Estimated by a model fitted to DFT

formula  method  remark  work of separation [J/m²]
C2/m CoGe(001) on Pm-3m TaIr3(110)  surrogate r2SCAN+rVV10  -  5.07
film of ErMg(110) on LaGaO3(001)  surrogate r2SCAN+rVV10  this method failed a lab check: work of separation  2.72